Estimates for ideal, clean interfaces

- cubic ThN (100)/cubic ZrO2 (110): ML-estimated r2SCAN+rVV10 (remark: this method failed a lab check: work of separation) ideal work of separation (W_sep) 1.7 J/m2
- TiN(001) on B-ended ScB2(11−21) (aluminium diboride structure): ML-estimated r2SCAN+rVV10 (remark: this method has passed no lab check, and failed one on pairs that react) separation work 2.02 J/m2
- cubic PdCu3 (110)/orthorhombic BaI2 (100): ML-estimated r2SCAN+rVV10 (remark: this method failed a lab check: work of separation) ideal work of separation (W_sep) 0.81 J/m2
- pyrite-type PdAs2 (100)/monoclinic ZrS3 (001): ML-estimated r2SCAN+rVV10 (remark: this method failed a lab check: work of separation) ideal work of separation (W_sep) 0.3 J/m2
- orthorhombic YGe3 (010)/hexagonal FeSn (10-10): ML-estimated r2SCAN+rVV10 ideal work of separation (W_sep) 1.83 J/m2
- I4/mmm TiH2(101) on Pnma Pd3B(001): ML-estimated r2SCAN+rVV10 ideal work of separation (W_sep) 2.5 J/m2
- β′-NbRu (101)/rutile RuO2 (100): ML-estimated r2SCAN+rVV10 ideal work of separation (W_sep) 4.74 J/m2
- tetragonal BPO4 (100)/rhombohedral KErTe2 (10-14): ML-estimated r2SCAN+rVV10 ideal work of separation (W_sep) 0.49 J/m2
- cubic ZnGa2O4 (111)/cubic CsBr (110): ML-estimated r2SCAN+rVV10 ideal work of separation (W_sep) 1.03 J/m2
- tetragonal BaSe3 (100)/trigonal CaZn2As2 (0001): ML-estimated r2SCAN+rVV10 ideal work of separation (W_sep) 0.57 J/m2
- P-421m BaTe3(101) on R-3m Ba2PCl(0001): ML-estimated r2SCAN+rVV10 ideal work of separation (W_sep) 0.47 J/m2
- cubic Fe (111)/orthorhombic YAlO3 (100): ML-estimated r2SCAN+rVV10 (remark: this method failed a lab check: work of separation) ideal work of separation (W_sep) 1.36 J/m2
- Fm-3m Fe3Al(100) on Fd-3m Co3O4(100): ML-estimated r2SCAN+rVV10 (remark: this method failed a lab check: work of separation) ideal work of separation (W_sep) 4.24 J/m2
- cubic ScSe (100)/rhombohedral La4Ti3O12 (10-14): ML-estimated r2SCAN+rVV10 (remark: this method failed a lab check: work of separation) ideal work of separation (W_sep) 1.21 J/m2
- cubic CoGa (111)/tetragonal MnIr (112): ML-estimated r2SCAN+rVV10 ideal work of separation (W_sep) 4.37 J/m2
- B2 HoRh (100)/fcc Au (111): ML-estimated r2SCAN+rVV10 ideal work of separation (W_sep) 3.11 J/m2
- cubic Mo3Ge (110)/cubic Ca (110): ML-estimated r2SCAN+rVV10 ideal work of separation (W_sep) 2.45 J/m2
- Ni(001) on W2C(111) (ζ-Fe2N structure): ML-estimated r2SCAN+rVV10 (remark: this method has passed no lab check, and failed one on pairs that react) separation work 4.24 J/m2
- Pm-3m TmTl(111) on Pm-3m PrHg(111): ML-estimated r2SCAN+rVV10 ideal work of separation (W_sep) 2.42 J/m2
- cubic RuAl (110)/tetragonal Cs2HgO2 (101): ML-estimated r2SCAN+rVV10 (remark: this method failed a lab check: work of separation) ideal work of separation (W_sep) 0.42 J/m2
- CoAl (110) deposited on SrMoO4 (112): ML-estimated r2SCAN+rVV10 (remark: this method failed a lab check: a work of adhesion's change between two substrates) separation work 0.87 J/m2
- Pm-3m TaIr3(100) on Pm-3m NiAl(110): ML-estimated r2SCAN+rVV10 ideal work of separation (W_sep) 4.85 J/m2
- P-62m TaN(10-10) on P63/mmc K3As(10-10): ML-estimated r2SCAN+rVV10 (remark: this method failed a lab check: work of separation) ideal work of separation (W_sep) 1.53 J/m2
- hexagonal Tm (10-11)/orthorhombic TaNi3 (010): ML-estimated r2SCAN+rVV10 ideal work of separation (W_sep) 4.33 J/m2